Neural-network predictions (not first-principles results):

Within ML-r²SCAN+rVV10, monoclinic Ta<sub>2</sub>RaS<sub>6</sub> [C2/m] is found to have a predicted band gap of 1.4 eV.

Within ML-r²SCAN, orthorhombic Sn<sub>2</sub>CaTe<sub>3</sub> [Immm] is found to have a predicted band gap of 0.8 eV.

tetragonal Al<sub>5</sub>Ag<sub>2</sub>TaTi<sub>2</sub> [P4/mbm] was studied in ML-r²SCAN, where its predicted band gap equals 0.0 eV.

triclinic SrCuZnP<sub>2</sub>O<sub>8</sub> [P-1] was studied in ML-r²SCAN+U, where its predicted band gap equals 2.5 eV.

monoclinic Co<sub>4</sub>GeP<sub>3</sub> [Pm] was studied in ML-r²SCAN, where its predicted band gap equals 0.0 eV.

Within ML-r²SCAN, Y3SiNi10Mo7 [Pm] is found to have a predicted band gap of 0.0 eV.

triclinic SnAl<sub>2</sub>ZnO<sub>6</sub> [P-1] was studied in ML-r²SCAN+rVV10, where its predicted band gap equals 3.0 eV.

Within ML-r²SCAN+rVV10, Tl2Cd5Se8 [I-4m2] is found to have a predicted band gap of 0.5 eV.

Within ML-r²SCAN, trigonal Cu<sub>3</sub>Bi<sub>5</sub>Sb<sub>3</sub>Pt<sub>3</sub> [P-3m1] is found to have a predicted band gap of 0.0 eV.

Within ML-r²SCAN, rhombohedral MoLaBaLiO<sub>6</sub> [R3] is found to have a predicted band gap of 2.9 eV.

Within ML-r²SCAN, Y3IrPd2 [Cmmm] is found to have a predicted band gap of 0.0 eV.

orthorhombic ZnSr<sub>2</sub>Se<sub>3</sub> [Pnma] was studied in ML-r²SCAN+rVV10, where its predicted band gap equals 2.3 eV.